Surrogate-model predictions

According to ML-r2SCAN+rVV10, a film of orthorhombic Li₂PdO₂(001) on tetragonal Cs₂HgO₂(110) has a work of separation per unit area of 0.76 J m-2. At the ML-r2SCAN+rVV10 level, a film of fcc copper(100) on tetragonal pentatungsten trisilicide (100) shows a work of separation per unit area of 2.93 J m-2. At the ML-r2SCAN+rVV10 level, a film of fcc cobalt(111) on monoclinic boron carbide (010) (remark: this method failed a lab check: work of separation) shows a work of separation per unit area of 3.97 J m-2. At the ML-r2SCAN+rVV10 level, Fdd2 Ba3P4(010) on Pm-3m SrTiO3(100) shows a work of separation per unit area of 1 J m-2.